Estimated by a model fitted to DFT

{"formula": "molybdenite (MoS2)", "sg": "P63/mmc", "case": "vacancy of Mo next to interstitial O", "xc": "estimated HSE06", "remark": "shallow levels aren't counted", "0/-1 transition level relative to the CBM (downward) [eV]": 1.04}
{"formula": "InGaZnO4", "sg": "P2/m", "case": "1NN complex of an extra Co atom between lattice sites with one Be atom in place of a host Zn atom, an ordered alloy", "xc": "estimated HSE06", "remark": "shallow levels aren't counted", "charge transition level (+2/+1) below the conduction band minimum [eV]": 0.9}
{"formula": "α-quartz SiO2", "case": "Ca on Si's site next to Nb on Si's site", "xc": "estimated HSE06", "remark": "shallow levels aren't counted", "depth of the -2/-3 level below the CBM [eV]": 0.16}
{"formula": "wurtzite BeO", "case": "nearest-neighbor pair of substitutional titanium on the beryllium sublattice and a titanium atom occupying a beryllium site", "xc": "ML-HSE06", "remark": "shallow levels aren't counted", "depth of the +3/+2 level below the CBM [eV]": 6.73}